{"compound": "aluminum sulfide", "space_group": "R-3c", "system": "point defect V_{S}", "method": "ML-DFT-HSE06", "remark": "further charges may be stable", "transition level below conduction band (+1/0) [eV]": 0.94}
{"compound": "orthorhombic barium indate", "system": "point defect Ce_{In}", "method": "ML-DFT-HSE06", "remark": "further charges may be stable", "transition level below conduction band (+1/0) [eV]": 0.43}